| formula | method | remark | barrier height for electrons going from the first layer to the second layer [eV] |
|---|---|---|---|
| AlGaAs (68.75% Al)/InAlP (6.25% In) heterojunction on a (001) Al0.375Ga0.625P substrate | ML-HSE06+SOC | this method failed a lab check | -0.24 |
| AlGaSb (18.75% Al)/In0.5Al0.5As0.5Sb0.5 heterojunction on a (110) In0.125Al0.875Sb substrate | ML-HSE06+SOC | this method failed a lab check | -0.18 |
| In0.1875Ga0.8125As/Si0.4375Ge0.5625 on Si0.5Sn0.5(001) | ML-HSE06+SOC | this method failed a lab check | -0.01 |
| SiGe (90.625% Ge)/In0.3125Al0.6875As0.75Sb0.25 heterojunction on a (001) InP substrate | ML-HSE06+SOC | this method failed a lab check | 0.59 |
| ZnCdSe (50% Zn)/InAlAs (68.75% In) heterojunction on a (001) InP substrate | ML-HSE06+SOC | this method failed a lab check | 0.04 |
| In0.5Al0.4375Ga0.0625P/AlGaP (12.5% Al) heterojunction on a (001) GaAs substrate | ML-HSE06+SOC | this method failed a lab check | -0.16 |
| Ge/Al0.125Ga0.875As0.1875Sb0.8125 heterojunction on a (001) InP substrate | ML-HSE06+SOC | this method failed a lab check | 0.58 |
| In0.3125Ga0.6875P/In0.5Al0.5As0.375P0.625 on GaAs(001) | ML-HSE06+SOC | this method failed a lab check | -0.02 |
| AlGaP (25% Al)/AlAs heterojunction on a (001) GaAs0.1875P0.8125 substrate | ML-HSE06+SOC | this method failed a lab check | -0.30 |
| AlGaAs (62.5% Al)/In0.3125Al0.3125Ga0.375As heterojunction on a (001) GaAs substrate | ML-HSE06+SOC | this method failed a lab check | -0.29 |
| SiSn (3.125% Sn)/AlGaAs (31.25% Al) heterojunction on a (001) Si0.25Ge0.75 substrate | ML-HSE06+SOC | this method failed a lab check | 0.75 |
| CdTe/ZnSe0.6875Te0.3125 on GaAs(001) | ML-HSE06+SOC | this method failed a lab check | 0.46 |